Estimated by a model fitted to DFT

Crystal  Symmetry  System  Theory  Remark  Result
rutile GeO2  -  nearest-neighbour configuration of a vacancy left by a missing Ge atom and one Ag atom in place of a host Ge atom  ML-HSE06  shallow levels aren't counted  transition level above valence band (-1/-2) 1.97 eV
HfSiO4  I41/amd  Sb_Si-Fe_i pair  ML-estimated HSE06  shallow levels aren't counted  thermodynamic charge transition level (-1/-3) from the valence band 6.66 eV
anatase (TiO2)  -  La_Ti-Mn_i complex  ML-estimated HSE06  -  fixed-charge binding energy (q = -1) 0.13 eV
2H-WS2  -  Y occupying one W site immediately neighbouring an interstitial Cr atom  estimated HSE06  -  binding energy (positive if they attract) (between neutral defects) 3.02 eV
4H-SiC  -  As_C-B_Si pair  ML-predicted HSE06  -  binding energy (positive if they attract) (Fermi level at mid-gap) 1.58 eV
alpha-Al2O3  R-3c  complex of the Ta-on-Al substitution and the Ni interstitial at nearest-neighbour separation  estimated HSE06  shallow levels aren't counted  (-2/-3) level measured from the valence band maximum 7.95 eV
HfO2  Pca21  Si_O-Zr_Hf complex  ML-predicted HSE06  -  binding energy associated with Si_O(0) + Zr_Hf(0) → Si_O–Zr_Hf(0) 0.14 eV
c-In2O3  -  B_In-Re_In pair  estimated HSE06  shallow levels aren't counted  ε(+2/+1) above the valence band maximum 2.4 eV